crystal & symmetry & theory & conduction spin splitting [meV] \\
\hline
ZnSiAsP & Cc, monoclinic & ML-r2SCAN + SOC & 0.2 \\
MgSnF6 & R-3, rhombohedral & ML-r2SCAN + SOC & 0.0 \\
K3AsSe4 & I-43m, cubic & ML-r2SCAN + SOC & 0.0 \\
CaNdO3 & C2/c & ML-r2SCAN + SOC & 0.0 \\
Rb2ZrP2S6 & P-3, trigonal & ML-r2SCAN + SOC & 0.0 \\
KPaH2Cl8 & P-1, triclinic & ML-r2SCAN + SOC & 0.0 \\
Tl4Y3BiO8 & R-3m, rhombohedral & ML-r2SCAN + SOC & 0.0 \\
CsSrAsTe3 & P21/c, monoclinic & ML-r2SCAN + SOC & 0.0 \\
VCoSn & F-43m, cubic & ML-r2SCAN + SOC & 0.0 \\
AgInSn2Cl6 & R3 & ML-r2SCAN + SOC & 127.1 \\
Li2FeTiO4 & Imma, orthorhombic & ML-r2SCAN + SOC & 0.0 \\
CsCdRhBr6 & P312, trigonal & ML-r2SCAN + SOC & 8.6 \\
B8H8O6Zn & C2/c, monoclinic & ML-r2SCAN + SOC & 0.0 \\
RaMg2CdF8 & C2/c & ML-r2SCAN + SOC & 0.0 \\
Na2Sn2S5 & C2/c, monoclinic & ML-r2SCAN + SOC & 0.0 \\
MgCdTeS & R3m, rhombohedral & ML-r2SCAN + SOC & 0.3 \\
Ca2NbN3 & C2/c & ML-r2SCAN + SOC & 0.0 \\
Mg2SeS & P3m1, trigonal & ML-r2SCAN + SOC & 0.0 \\
Al3SbAs4S9 & R-3m & ML-r2SCAN + SOC & 0.0 \\
MgRaCaMoO6 & F-43m, cubic & ML-r2SCAN + SOC & 0.0 \\
SrCu2S2 & Fddd, orthorhombic & ML-r2SCAN + SOC & 0.0 \\
SmSc(BO3)2 & R-3, rhombohedral & ML-r2SCAN + SOC & 0.0 \\
NaSc3S5 & Pnma & ML-r2SCAN + SOC & 0.0 \\
C5H8Sr4O6 & P-1, triclinic & ML-r2SCAN + SOC & 0.0 \\